Neural-network predictions for real and hypothetical materials (not simulated directly)

hexagonal SrGa(BO3)Br2 in P63/m | ML-r2SCAN (remark: without LO-TO splitting) | maximum zone-center phonon frequency (no LO-TO splitting) 1396 cm-1
rhombohedral LiSb2TeSe3 in R-3m | ML-r2SCAN+rVV10 (remark: without LO-TO splitting) | maximum zone-center phonon frequency (no LO-TO splitting) 281 cm-1
triclinic Sr3Ga4O9 in P-1 | ML-r2SCAN (remark: without LO-TO splitting) | maximum zone-center phonon frequency (no LO-TO splitting) 764 cm-1
CuTa2O6 in Pbcn | ML-r2SCAN+U (remark: without LO-TO splitting) | maximum zone-center phonon frequency (no LO-TO splitting) 908 cm-1